InAs/InxGa1−xP (x = 0.5) heterostructure, (001) orientation, at the in-plane lattice constant of AlSb | ML-HSE06 + SOC (remark: this method failed a lab check) | hole barrier from the first layer into the second 0.0 eV
In0.3125Ga0.6875Sb/In0.125Al0.875As0.4375Sb0.5625 on In0.25Al0.75Sb(001) | ML-HSE06 + SOC (remark: this method failed a lab check) | electron barrier from the first layer into the second 0.4 eV
AlAsP2 [Cm] | ML-DFT (r2SCAN) | mean linear thermal expansion at 300 K 6 ppm/K
NiZr3 [P4/mmm, no. 123] | ML-DFT (r2SCAN) | bulk modulus 111 GPa